Approximate values: calculated results with some random noise added.

Evaluating the ΔE_c (film relative to the substrate) for Al₅C₃N(0001) with a Sr₃Ti₂O₇(001) overlayer with approximate r2SCAN+rVV10 with HSE06 band edges gives about -1.2 eV.
Here the ΔE_c (film relative to the substrate) for P63/mmc WS2(0001) on 6H SiC(0001)B is given by approximate r2SCAN+rVV10 with HSE06 band edges as -1.15 eV.
The entry for cubic CdS(110) with a Rb₂PtC₂(10-10) overlayer records the approximate r2SCAN+rVV10 with HSE06 band edges ΔE_c (film relative to the substrate) as about 1.99 eV.
We report the approximate r2SCAN+rVV10 with HSE06 band edges ΔE_c (film relative to the substrate) for SnTe(100) with a Si₂CN₄(100) overlayer as 3.17 eV.
If you need the ΔE_c (film relative to the substrate) for cubic ZnS(110) with a LiCoO₂(10-14) overlayer, approximate r2SCAN+rVV10 with HSE06 band edges gives about 1.1 eV.
Entry for MgF₂(101) with an InGaO₃(0001) overlayer: approximate r2SCAN+rVV10 with HSE06 band edges ΔE_c (film relative to the substrate) = about -4.21 eV.
The entry for Bi₂GeO₅(100) with a Ca₃Ti₂O₇(100) overlayer records the approximate r2SCAN+rVV10 with HSE06 band edges ΔE_c (film relative to the substrate) as about 0.16 eV.
Method: approximate r2SCAN+rVV10 with HSE06 band edges; property: ΔE_c (film relative to the substrate); structure: C2/c CaAl4O7(100) on Cmce Bi2TeO6(110); value: 2.45 eV.
Based on approximate r2SCAN+rVV10 with HSE06 band edges, the ΔE_c (film relative to the substrate) for SrGd₂O₄(100) with a GdTaO₄(010) overlayer (remark: 4f levels left out) is estimated at -0.97 eV.
Turning to P-31m BaSb2O6(10-12) on Pm-3m SrMnO3(100), the approximate r2SCAN+rVV10 with HSE06 band edges ΔE_c (film relative to the substrate) amounts to 1.14 eV.
Evaluating the ΔE_c (film relative to the substrate) for Cs₂PtCl₆(111) with a Sr₃SiO₅(101) overlayer with approximate r2SCAN+rVV10 with HSE06 band edges gives 4.1 eV.
The approximate r2SCAN+rVV10 with HSE06 band edges data give the ΔE_c (film relative to the substrate) for AlAs(110) with a Pb₃O₄(100) overlayer as -0.87 eV.
In the approximate r2SCAN+rVV10 with HSE06 band edges description of P-4m2 AlInAs2(100) [zincblende (110)] on P63/mmc InGaO3(11-20), the ΔE_c (film relative to the substrate) is about 0.94 eV.
For monoclinic Al₂O₃(100) with a MoSe₂(0001) overlayer, the ΔE_c (film relative to the substrate) at the approximate r2SCAN+rVV10 with HSE06 band edges level of theory is about -2.68 eV.
For V₂MoO₈(010) with a K₂PdCl₄(100) overlayer, the ΔE_c (film relative to the substrate) expected from approximate r2SCAN+rVV10 with HSE06 band edges is about 1.7 eV.
For the ΔE_c (film relative to the substrate) for R3m Sb2TeSe2(0001) on R-3c Ga2O3(0001), the approximate r2SCAN+rVV10 with HSE06 band edges value is about -2.1 eV.
Within approximate r2SCAN+rVV10 with HSE06 band edges, the ΔE_c (film relative to the substrate) for Ba₃W₂O₉(01-12) with a LiI(110) overlayer comes to about 1.46 eV.
